Estimated by a model fitted to DFT

surrogate r2SCAN+rVV10 run on trigonal PtSe₂(0001) covered by cubic PrPt₂(100) finished: work of separation = 1.51 J/m²
surrogate r2SCAN+rVV10 run on cubic GeTe(100) covered by trigonal BaZnO₂(011̄2) finished: work of separation = 1.18 J/m²